Surrogate-model predictions for real and hypothetical materials:

We ran ML-r2SCAN on a neutral O vacancy in CNbO4 (I41md) (O-rich) and found that its change of net moment is 0.02 μB.

We ran ML-r2SCAN on a neutral Sc vacancy in ScN (Fm-3m) (Sc-rich) and found that its change of net moment is 1.18 μB.